ML estimates for real and hypothetical materials:

[ML-r²SCAN] InP (110) with a RuO2 overlayer: interfacial energy per unit area (γ_int) = -2.6 J/m²
[ML-r²SCAN] CuSrN (space group P4_2/mmc, No. 131): electron-phonon resistivity at 300 K = 25 μΩ·cm
[ML-r²SCAN+rVV10] Sb2AsNO2F12 (space group C2/c, No. 15): shear modulus μ = 10 GPa
[ML-r²SCAN with HSE06 band edges] WSc6O12 (space group R-3, No. 148), I_O, under the most favorable growth conditions for the defect (remark: further charges may be stable): formation energy with the Fermi level at midgap = 2.4 eV
[ML-r²SCAN] Ti0.53Hf0.18Nb0.17Bi0.12O2.025 glass (remark: a learned potential made the glass): static k value = 27
[ML-r²SCAN] Zr0.41Ta0.33Ga0.26O2.035 glass (remark: a learned potential made the glass): static k value = 18
[ML-HSE06 with spin–orbit coupling] AlAsP (P content 50%)/Al0.6875Ga0.3125As0.6875P0.3125 on a (001) GaAs substrate (remark: this method failed a lab check): conduction band offset of Al0.6875Ga0.3125As0.6875P0.3125 with respect to AlAs0.5P0.5 = 0.3 eV
[ML-r²SCAN] Au3Pt4Mg5Y3 (space group Pbcm, No. 57): plasma frequency = 3.2 eV
[ML-HSE] Sr2MgScAlSiS8 (space group P21/m): predicted E_gap = 3.3 eV
[ML-r²SCAN] V2ScAl (space group P4/mmm), (110) surface: r²SCAN adsorption energy of CO = -3.1 eV
[ML-HSE] Ni2Co3Ti6Sc9O32 (space group C2/m, No. 12), (110) surface plane, from the bulk band edges: E_vac − E_VBM = 6.8 eV
[ML-GGA-PBEsol] InNb2Ta2 (space group C2/m, No. 12), (001) surface plane: WF = 4.4 eV